Estimates for ideal, clean interfaces

P6/mmm FeSn(10-10)/P21/m ZrS3(001) by ML-estimated r2SCAN+rVV10 (remark: this method failed a lab check: work of separation) -> separation work 0.43 J m-2
F-43m ScNiBi(100)/F-43m DyNiSb(100) by ML-estimated r2SCAN+rVV10 -> separation work 2.85 J m-2
Cmcm TiSi2(021)/P63/mmc Tb(10-10) by ML-estimated r2SCAN+rVV10 -> separation work 3.22 J m-2
C2/m As2Te3(001) on I-42d AgInTe2(110) by ML-estimated r2SCAN+rVV10 -> separation work 0.32 J m-2
P63/mmc WB2(0001) on Pm-3m PdCu3(100) by ML-estimated r2SCAN+rVV10 -> separation work 4.61 J m-2
C2/m Nb6C5(110) on P63/mmc Tl(10-11) by ML-estimated r2SCAN+rVV10 -> separation work 1.74 J m-2
Pnma Ru2Si(100)/Fm-3m Rh2P(110) by ML-estimated r2SCAN+rVV10 -> separation work 3.76 J m-2
Fd-3m HfMo2(100)/Fm-3m HoS(100) by ML-estimated r2SCAN+rVV10 -> separation work 2.53 J m-2